Estimated by a model fitted to DFT

1. α-quartz SiO2, Te on O's site next to interstitial H: ML-HSE06 binding energy (positive if they attract) (Te_O(0) + H_i(+1) → Te_O–H_i(+1)) 0.86 eV
2. sphalerite (ZnS), C on the S site beside C on the S site: ML-predicted HSE06 binding energy (positive if they attract) (C_S(0) + C_S(+2) → C_S–C_S(+2)) 2.19 eV
3. rhombohedral LaAlO3 in R-3c, Sn_Al substitutional defect as a nearest neighbour of one Li atom in an interstitial position: surrogate HSE06 pair binding energy for a Fermi level at the conduction band's bottom 0.29 eV
4. monoclinic ZrO2, Li at a Zr site next to an extra, interstitial Li atom: ML-HSE06 binding energy of the neutral pair 5.12 eV
5. polar orthorhombic HfO2, substitutional silicon on the oxygen sublattice beside magnesium on the hafnium site: ML-HSE06 binding energy (positive if they attract) (Mg_Hf(-2) + Si_O(0) → Mg_Hf–Si_O(-2)) 0.57 eV
6. 4H-SiC in P63mc, S on C's site next to S on C's site: estimated HSE06 binding energy (positive if they attract) (S_C(0) + S_C(+1) → S_C–S_C(+1)) 0.33 eV
7. ZnTe in F-43m, Al atom occupying a Zn site paired with Al on the Zn site: ML-estimated HSE06 complex binding energy with E_F at the valence band's top -0.25 eV
8. wurtzite AlN, nearest-neighbor pair of a H_i interstitial and Ni substituting for Al: ML-estimated HSE06 binding energy for Ni_Al(-1) + H_i(-1) → Ni_Al–H_i(-2) -0.1 eV
9. wurtzite GaN, nearest-neighbour configuration of Hf occupying one Ga site and Al at a site normally held by Ga: ML-HSE06 neutral binding energy 0.02 eV
10. theta-Al2O3, B_Al-N_O complex: surrogate HSE06 pair binding energy at total charge 0 0.38 eV
11. wurtzite ZnO in P63mc, N on O's site next to Zr on Zn's site: estimated HSE06 binding energy (positive if they attract) (N_O(-1) + Zr_Zn(+2) → N_O–Zr_Zn(+1)) 1.47 eV
12. zinc-blende GaAs, V_As-Li_i pair: surrogate HSE06 binding energy associated with v_As(+1) + Li_i(+1) → v_As–Li_i(+2) 0.24 eV
13. HfZrO4 in Pc, Ge substituting for Zr immediately neighbouring Zn at a site normally held by Zr, an ordered alloy: ML-estimated HSE06 binding energy (positive if they attract) (Ge_Zr(-2) + Zn_Zr(-2) → Ge_Zr–Zn_Zr(-4)) -0.16 eV
14. β-Ga2O3, nearest-neighbor pair of the O vacancy and As at a Ga site: estimated HSE06 complex binding energy, As_Ga(+2) + v_O(0) → As_Ga–v_O(+2) 0.93 eV
15. zinc-blende InP, complex of Lu at an In site and an extra, interstitial In atom: estimated HSE06 Fermi-level-dependent binding energy at the valence band's top 0.35 eV
16. wurtzite BeO, interstitial F next to interstitial Na: estimated HSE06 binding energy of the +2 complex -0.57 eV